Predictions of a model fitted to DFT for materials that may not exist (not simulated directly)

With ML-PBEsol + spin-orbit coupling, we obtain for Er2RhSi3 (#20) a ρ(300 K) of 55 μΩ·cm.
Calculations on Pr2Pd2Sr (#71) with ML-r²SCAN yield a ρ(300 K) of 52 μΩ·cm.
With ML-GGA-PBEsol, we obtain for HfTa3C4 (#12) a ρ(300 K) of 16.4 μΩ·cm.
Calculations on Pd8AlSe2 (#12) with ML-r²SCAN yield a ρ(300 K) of 45.0 μΩ·cm.
Calculations on BaTa7O9 (P4/mmm) with ML-GGA-PBEsol yield a ρ(300 K) of 27.9 μΩ·cm.
With ML-r²SCAN, we obtain for MnCr2B3 (#189) a ρ(300 K) of 41.0 μΩ·cm.
Calculations on Zr2RuRh (#225) with ML-r²SCAN yield a ρ(300 K) of 19.6 μΩ·cm.
With ML-r²SCAN, we obtain for AgMgTa2O6 (#148) a ρ(300 K) of 85 μΩ·cm.
With ML-r²SCAN, we obtain for BaY4CuAsP4 (P-3m1) a ρ(300 K) of 43.2 μΩ·cm.
With ML-r²SCAN, we obtain for CaAl2 (#194) a ρ(300 K) of 18.7 μΩ·cm.
Calculations on BaPdSi2 (#63) with ML-PBEsol + spin-orbit coupling yield a ρ(300 K) of 36.3 μΩ·cm.
Calculations on MgIrZn2 (#63) with ML-r²SCAN yield a ρ(300 K) of 16.0 μΩ·cm.
With ML-r²SCAN, we obtain for Y4Cu2AuZn (R-3m) a ρ(300 K) of 32.8 μΩ·cm.
With ML-GGA-PBEsol, we obtain for Sc2Ge6Pt3Au (C2/c) a ρ(300 K) of 59 μΩ·cm.
With ML-r²SCAN, we obtain for La4Rh9Ge5 (#166) a ρ(300 K) of 65 μΩ·cm.
With ML-r²SCAN, we obtain for ordered Cs0.75Rb0.25Co2S2 (#2) a ρ(300 K) of 149 μΩ·cm.